Machine-learning estimates, not calculations

We ran surrogate r2SCAN+rVV10 on I4/mcm Zr2Si(101) on Fm-3m Au(100) and found that its interfacial work of separation is 3.45 J m⁻². We ran surrogate r2SCAN+rVV10 on CuZn(110) on V-ended V3Si(001) (A15 structure) (remark: this method has passed no lab check, and failed one on pairs that react) and found that its interfacial work of separation is 3.28 J m⁻². When the orthorhombic Hf3AlN(001)/A-Nd2O3(0001) interface is calculated with surrogate r2SCAN+rVV10 (remark: this method failed a lab check: work of separation), the interfacial work of separation is 1.88 J m⁻². We ran surrogate r2SCAN+rVV10 on the monoclinic Al2O3(100)/NaCl-type KH(110) interface and found that its interfacial work of separation is 0.86 J m⁻². We ran surrogate r2SCAN+rVV10 on the tetragonal Sn(100)/hexagonal BaAg5(10-10) interface and found that its interfacial work of separation is 1.33 J m⁻². When P63/mmc Tl(10-10) on Pnma PtGe(011) is calculated with surrogate r2SCAN+rVV10, the interfacial work of separation is 1.42 J m⁻². We ran surrogate r2SCAN+rVV10 on the antifluorite K2S(111)/cubic LaAlO3(110) interface and found that its interfacial work of separation is 0.37 J m⁻². We ran surrogate r2SCAN+rVV10 on Cmcm ZrSi2(010) on P-31m CaSb2O6(10-12) (remark: this method failed a lab check: work of separation) and found that its interfacial work of separation is 3.02 J m⁻². When the ScN(001) (rock salt structure)–K(110) interface is calculated with surrogate r2SCAN+rVV10 (remark: this method failed its lab check), the interfacial work of separation is 0.44 J m⁻². We ran surrogate r2SCAN+rVV10 on Fm-3m HfB12(111) on Pm-3m CoAl(111) and found that its interfacial work of separation is 5.24 J m⁻². We ran surrogate r2SCAN+rVV10 on the Mn5Si3-type Ti5Si3(10-11)/orthorhombic SnS(100) interface (remark: this method failed a lab check: work of separation) and found that its interfacial work of separation is 2.17 J m⁻². When P63/mmc Ti2InN(0001) on P21/c Pd7Se2(10-1) is calculated with surrogate r2SCAN+rVV10, the interfacial work of separation is 4.65 J m⁻². When the orthorhombic BaPd(010)/half-Heusler YNiSb(110) interface is calculated with surrogate r2SCAN+rVV10 (remark: this method failed a lab check: work of separation), the interfacial work of separation is 1.32 J m⁻². We ran surrogate r2SCAN+rVV10 on Cmcm BaZnOS(011) on P-3m1 ThCu2P2(0001) and found that its interfacial work of separation is 0.82 J m⁻². When the cubic Co2MnGa(100)/trigonal CaCd2P2(10-11) interface is calculated with surrogate r2SCAN+rVV10 (remark: this method failed a lab check: work of separation), the interfacial work of separation is 2.11 J m⁻². When P63/mmc Ti2AlN(10-10) on P63/mmc Hf2S(10-10) is calculated with surrogate r2SCAN+rVV10, the interfacial work of separation is 1.48 J m⁻².